Approximate values from a learned model for possibly hypothetical materials.

## cubic ordered NiGa0.75Al0.25 in Im-3m
ML-r²SCAN results
electron-phonon resistivity at 300 K: 10.1 μΩ cm

## Lu2CoPd3 in P63/mmc
ML-r²SCAN results
electron-phonon resistivity at 300 K: 37.3 μΩ cm

## hexagonal YZr2Sn in P6_3/mmc
ML-r²SCAN results
electron-phonon resistivity at 300 K: 62 μΩ cm

## trigonal Hf2Be2C3 in P-3m1
ML-r²SCAN results
electron-phonon resistivity at 300 K: 17.0 μΩ cm

## Zn4Ir7Ge6 in Im-3m
ML-r²SCAN results
electron-phonon resistivity at 300 K: 61 μΩ cm

## CsCuAs in F-43m
ML-GGA-PBEsol results
electron-phonon resistivity at 300 K: 44.6 μΩ cm

## monoclinic Li2CeCu2H8 in P2_1/m
ML-r²SCAN results
electron-phonon resistivity at 300 K: 55 μΩ cm

## hexagonal Zr6RuHf2 in P-62m
ML-r²SCAN results
electron-phonon resistivity at 300 K: 93 μΩ cm

## orthorhombic TaMn2C in Cmcm
ML-r²SCAN results
electron-phonon resistivity at 300 K: 44.0 μΩ cm

## orthorhombic ScGe2 in Cmcm
ML-r²SCAN results
electron-phonon resistivity at 300 K: 18.7 μΩ cm

## rhombohedral Y2Fe3Ru in R-3m
ML-GGA-PBEsol results
electron-phonon resistivity at 300 K: 38.3 μΩ cm

## Pd2RhAu6 in P6/mmm
ML-r²SCAN results
electron-phonon resistivity at 300 K: 8.5 μΩ cm